- NbCrN/AlGaN2(10-10): ML-r2SCAN with HSE06 band edges (remark: this method failed a lab check) electron barrier height 1.73 eV
- NbCr2/GaN(000-1): ML-r2SCAN with HSE06 band edges (remark: this method failed a lab check) electron barrier height 0.61 eV
- V5Si3/3C-SiC(001): ML-r2SCAN with HSE06 band edges (remark: this method failed a lab check) electron barrier height 0.40 eV
- AuGa/Si(110): ML-r2SCAN with HSE06 band edges (remark: this method failed a lab check) electron barrier height 0.73 eV
- VSi2/4H-SiC(000-1): ML-r2SCAN with HSE06 band edges (remark: this method failed a lab check) electron barrier height 1.56 eV
- NbO/β-Ga2O3(-201): ML-r2SCAN with HSE06 band edges (remark: this method failed a lab check) electron barrier height -0.03 eV
- Sm on 6H-SiC(000-1): ML-r2SCAN with HSE06 band edges (remark: this method failed a lab check; 4f levels left out) electron barrier height 2.01 eV
- Ti3Pt/InP(110): ML-r2SCAN with HSE06 band edges (remark: this method failed a lab check) electron barrier height 0.31 eV
- Fe3Si/ZnO(0001): ML-r2SCAN with HSE06 band edges (remark: this method failed a lab check) electron barrier height -0.37 eV
- HfSn/SiGe(001): ML-r2SCAN with HSE06 band edges (remark: this method failed a lab check) electron barrier height 0.53 eV
- ZrGa2 on ZnO(10-10): ML-r2SCAN with HSE06 band edges (remark: this method failed a lab check) electron barrier height -0.37 eV
- Zr5Te4/β-Ga2O3(100): ML-r2SCAN with HSE06 band edges (remark: this method failed a lab check) electron barrier height 0.14 eV